To the reader: each result here is what a machine-learned model estimates the named functional would give, not a calculation or measurement. Some random noise has been added.

Turning to Al occupying one Si site located at the Si (111)/IrGe boundary (remark: an idealized interface), the ML-predicted DFT-r2SCAN energy of segregation (dopant at the optimal interface site minus dopant in the semiconductor) amounts to -0.9 eV.
If ML-predicted DFT-r2SCAN is used for one W atom in an interstitial position where Ni2Ge meets Si (110) (remark: an idealized interface), the resulting interfacial dopant segregation energy is -2.6 eV.
In this work, the interfacial segregation energy for the Li_i defect at the junction of Ir and Si (110) (remark: an idealized interface) at the ML-predicted DFT-r2SCAN level is -0.18 eV.
In the ML-predicted DFT-r2SCAN description of a substitutional Se atom where Ta2AlC meets Si (001) (remark: an idealized interface), the segregation energy (best interface site versus semiconductor bulk, negative values favour pile-up) is -1.7 eV.
If ML-predicted DFT-r2SCAN is used for the As_Si substitutional defect at the Re/Si (110) interface (remark: an idealized interface), the resulting segregation energy (energy change on moving the dopant from inside the semiconductor to its most stable interface site) is -0.8 eV.
Checked the ML-predicted DFT-r2SCAN bulk-to-interface transfer energy (dopant energy at the best interface site minus that in the semiconductor) for the ScNi5/SiGe (110) interface with interstitial S (remark: an idealized interface) and got about -3.69 eV.
As for interstitial Cr at the interface between La2Ni3 (relaxed from COD 1540869) and Si (110) (remark: an idealized interface), the interfacial segregation energy with ML-predicted DFT-r2SCAN comes out at -1.7 eV.
Here the segregation energy (final minus initial energy as the dopant leaves the semiconductor interior for the best interface site) for a single Cu interstitial placed at the ZrH (relaxed from COD 1540981)-on-Si (110) interface (remark: an idealized interface) is given by ML-predicted DFT-r2SCAN as -1.35 eV.
We consider Zr (hcp) on Si (111) with a single N interstitial at the interface (remark: an idealized interface), for which the ML-predicted DFT-r2SCAN dopant segregation energy is -3.4 eV.
Using ML-predicted DFT-r2SCAN, we find that the segregation energy (minimum dopant energy over interface sites minus its energy within the semiconductor) for an extra Ta atom between lattice sites at the interface between Ni3Ge (Cu3Au type) and Si (111) (remark: an idealized interface) is -1.38 eV.
The ML-predicted DFT-r2SCAN number for the interfacial dopant segregation energy of one O atom in an interstitial position at the interface of a-AlO1.29N0.14 on Si (001) (remark: an idealized interface; a learned potential made the glass) is -1.0 eV.
